Machine-learning estimates, not calculations

Im-3m V(110) on F-43m TiCoSb(110) | ML-r²SCAN+rVV10 (remark: this method failed a lab check: work of separation) | work of separation per unit area 4.44 J/m^2